Properties predicted by machine learning for materials that may not exist (not simulated directly):

As0.45S0.44Si0.11 glass was studied in an ML model of a learned potential, where its ρ equals 3.0 g/cc. Se0.56C0.44 glass was studied in ML-r2SCAN with HSE06's shift (remark: a learned potential made the glass; this method failed a lab check), where its predicted Tauc gap equals 2.3 eV. Fm-3m NdSb(100) on F-43m GaSb(100) was studied in ML-r2SCAN+rVV10 with HSE06 band edges (remark: this method failed a lab check; 4f levels left out), where its n-SBH equals 0.8 eV. BaNa4Ag4Te6 (R-3m) was studied in ML-r2SCAN+rVV10, where its predicted energy band gap equals 0.0 eV. Within ML-r2SCAN, the (10-14) surface of ordered Hf0.5Ti0.5N (#166) is found to have a r²SCAN ΔE_ads(N) of 0.4 eV. intermetallic SrZn2In3 (#12) was studied in ML-r2SCAN, where its bulk modulus B equals 48 GPa. Within ML-HSE06, the molybdenum zirconium telluride MoZrTe (#139) is found to have a predicted energy band gap of 0.0 eV. Within ML-r2SCAN, the (103) surface of thallium lithium telluride TlLiTe (#62) is found to have a surface formation energy of 0.2 J m⁻². Within ML-r2SCAN, the (101) surface of carborundum (#96) is found to have an ionization potential (IP) of 5.4 eV. Y in Al at 650 K was studied in ML-r2SCAN, where its ΔG_seg (bulk → GB) equals -0.9 eV. The (20-1) surface of Ta2MnSi2 (C2/m) was studied in ML-BEEF-vdW, on RPBE's structures, where its BEEF-vdW-computed energy of adsorption for OH equals -1.2 eV. Within ML-r2SCAN+rVV10, Sr4AsBr5 (C2/m) is found to have an effective hole mass of 1.1 m₀. A neutral Sc vacancy in YNiGeSc (P4/nmm) (Sc-rich) was studied in ML-r2SCAN, where its formation energy equals 2.2 eV. Within an ML model of a dielectric-dependent hybrid + SOC, the BaxCa1−xZrO3 (x = 0.5)/KNbO3 heterojunction, pseudomorphic on Ba0.5Ca0.5ZrO3(001) (remark: this method failed a lab check) is found to have a conduction band offset of KNbO3 with respect to Ba0.5Ca0.5ZrO3 of -2.2 eV. Within ML-r2SCAN with hybrid band edges, the Si/Mg0.6Zr0.4O1.4 interface (remark: a learned potential made the glass; this method failed a lab check) is found to have a CBO (Mg0.6Zr0.4O1.4 relative to Si) of 1.6 eV. The (10-17) surface of ScZnPTe (#160) was studied in ML-r2SCAN, where its surface formation energy equals 0.5 J m⁻².